| Crystal | Symmetry | Theory | K [GPa] |
|---|---|---|---|
| Fe5Zr3 | Cmmm | ML-r²SCAN | 127 |
| MoNi5Zn4 | P4/mmm, no. 123 | ML-r²SCAN | 186 |
| CoInO6Te | P-31c, no. 163 | ML-r2SCAN+U | 178 |
| Pd2S2SeZn | P1, no. 1 | ML-r²SCAN | 80 |
| AlCu2LaPt2 | P-3m1, no. 164 | ML-r²SCAN | 126 |
| bassanite (Ca2(SO4)2·H2O) | C2, no. 5 | ML-r²SCAN | 52 |
| La2K3ZnSi4 | P-4m2 | ML-r²SCAN | 31 |
| Mg2SnRuO6 | P21/c | ML-r²SCAN | 184 |